Surrogate-model predictions

* Cr (110)/Hf-terminated SrHfO3 (101) (orthorhombic perovskite structure): ML-r2SCAN+rVV10 (remark: this method failed a lab check: a work of adhesion's change between two substrates) interfacial cleavage energy 1.9 J m-2
* CuPd (110)/Sc2O3 (110) (bixbyite structure): ML-r2SCAN+rVV10 (remark: this method failed a lab check: a work of adhesion's change between two substrates) interfacial cleavage energy 1.2 J m-2
* fcc Cu (100)/rhombohedral ZnSnO3 (11-20): ML-r2SCAN+rVV10 (remark: this method failed a lab check: work of separation) work of separation (WoS) 1.7 J m-2
* Mn5Si3-type Y5Si3 (0001)/trigonal SrMg2Sb2 (0001): ML-r2SCAN+rVV10 (remark: this method failed a lab check: work of separation) work of separation (WoS) 2.1 J m-2
* tetragonal MoSi2 (001)/rhombohedral RbNdSe2 (0001): ML-r2SCAN+rVV10 (remark: this method failed a lab check: work of separation) work of separation (WoS) 0.3 J m-2
* Fm-3m Pt(110) on P63/mmc WSe2(0001): ML-r2SCAN+rVV10 (remark: this method failed a lab check: work of separation) work of separation (WoS) 1.5 J m-2
* delafossite PtCoO2 (11-20)/cubic Fe (110): ML-r2SCAN+rVV10 work of separation (WoS) 3.2 J m-2
* orthorhombic SrRuO3 (010)/orthorhombic CoAsS (010): ML-r2SCAN+rVV10 (remark: this method failed a lab check: work of separation) work of separation (WoS) 1.8 J m-2
* Nb (110)/MoSi2 (101) (molybdenum disilicide structure): ML-r2SCAN+rVV10 (remark: this method has passed no lab check, and failed one on pairs that react) interfacial cleavage energy 4.2 J m-2
* hexagonal Mg (10-10)/orthorhombic BaAu2P4 (001): ML-r2SCAN+rVV10 (remark: this method failed a lab check: work of separation) work of separation (WoS) 1.7 J m-2
* rhombohedral Ni3Se2 (01-12)/zinc-blende AlSb (110): ML-r2SCAN+rVV10 (remark: this method failed a lab check: work of separation) work of separation (WoS) 1.3 J m-2
* trigonal La2O2S (0001)/orthorhombic GeS (001): ML-r2SCAN+rVV10 work of separation (WoS) 0.5 J m-2
* P63/mmc Ru(10-10) on Immm K2PtS2(011): ML-r2SCAN+rVV10 (remark: this method failed a lab check: work of separation) work of separation (WoS) 1.2 J m-2
* R32 Ni3Se2(10-11) on I4/mcm Ba3TiS5(001): ML-r2SCAN+rVV10 (remark: this method failed a lab check: work of separation) work of separation (WoS) 0.9 J m-2
* antifluorite Rh2P (111)/monoclinic ZnWO4 (110): ML-r2SCAN+rVV10 (remark: this method failed a lab check: work of separation) work of separation (WoS) 1.2 J m-2
* trigonal Ag2F (01-11)/AuCu3-type TmIn3 (110): ML-r2SCAN+rVV10 work of separation (WoS) 2.3 J m-2